ML estimates for possibly hypothetical materials (not calculations):

Q: What does ML-r2SCAN+rVV10 with HSE06 band edges give for Pnma PtGe(101) on Pnma Sr2Si(001) (remark: this method failed a lab check)?
A: The n-type Schottky barrier height is 0.47 eV.

Q: What does ML-r2SCAN+rVV10 with HSE06 band edges give for Pd5B2(100) (C2/c)/SrO(100) (Fm-3m) (remark: this method failed a lab check)?
A: The n-type Schottky barrier height is 2.09 eV.

Q: What does ML-r2SCAN+rVV10 with HSE06 band edges give for Cu(100) (Fm-3m)/KSnAs(10-10) (P63mc) (remark: this method failed a lab check)?
A: The n-type Schottky barrier height is 0.84 eV.

Task: estimate the ML-r2SCAN+rVV10 with HSE06 band edges result for WC(10-10) (P-6m2)/CsH(100) (Fm-3m) (remark: this method failed a lab check).
Answer: n-type Schottky barrier height 2.71 eV

Q: What does ML-r2SCAN+rVV10 with HSE06 band edges give for P63/mmc Ti(0001) on R-3m RbHoS2(0001) (remark: this method failed a lab check; 4f levels left out)?
A: The n-type Schottky barrier height is 2.95 eV.

Task: estimate the ML-r2SCAN+rVV10 with HSE06 band edges result for PrB6(111) (Pm-3m)/Ca3SiO(100) (Pnma) (remark: this method failed a lab check; 4f levels left out).
Answer: n-type Schottky barrier height 0.89 eV

Q: What does ML-r2SCAN+rVV10 with HSE06 band edges give for Ccce AuSn4(010) on P4mm PbTiO3(100) (remark: this method failed a lab check)?
A: The n-type Schottky barrier height is 0.65 eV.

Q: What does ML-r2SCAN+rVV10 with HSE06 band edges give for Pm-3m MgPd(111) on Fd-3m C(110), fit 2 (remark: this method failed a lab check)?
A: The n-type Schottky barrier height is 4.04 eV.

Q: What does ML-r2SCAN+rVV10 with HSE06 band edges give for V3B4(001) (Immm)/ZrO2(111) (Fm-3m) (remark: this method failed a lab check)?
A: The n-type Schottky barrier height is 1.17 eV.

Task: estimate the ML-r2SCAN+rVV10 with HSE06 band edges result for Al(111) (Fm-3m)/Cu2CdSiSe4(010) (Pmn21) (remark: this method failed a lab check).
Answer: n-type Schottky barrier height 0.32 eV

Task: estimate the ML-r2SCAN+rVV10 with HSE06 band edges result for ZrPtGe(001) (Pnma)/NaLuS2(0001) (R-3m) (remark: this method failed a lab check).
Answer: n-type Schottky barrier height 1.14 eV

Task: estimate the ML-r2SCAN+rVV10 with HSE06 band edges result for LuIr2(100) (Fd-3m)/SrO(100) (Fm-3m) (remark: this method failed a lab check).
Answer: n-type Schottky barrier height 1.25 eV

Task: estimate the ML-r2SCAN+rVV10 with HSE06 band edges result for CuAu3(110) (Pm-3m)/BaZnO2(0001) (P3121) (remark: this method failed a lab check).
Answer: n-type Schottky barrier height 1.91 eV

Task: estimate the ML-r2SCAN+rVV10 with HSE06 band edges result for ThN(100) (Fm-3m)/Si3N4(10-10) (P31c) (remark: this method failed a lab check).
Answer: n-type Schottky barrier height 3.21 eV

Q: What does ML-r2SCAN+rVV10 with HSE06 band edges give for P63/mmc Mg(10-11) on P42/mnm MgF2(100), fit 2 (remark: this method failed a lab check)?
A: The n-type Schottky barrier height is 1.94 eV.

Task: estimate the ML-r2SCAN+rVV10 with HSE06 band edges result for Zr2InN(10-10) (P63/mmc)/Ga2AsP(100) (P-4m2) [zincblende (110)] (remark: this method failed a lab check).
Answer: n-type Schottky barrier height 0.98 eV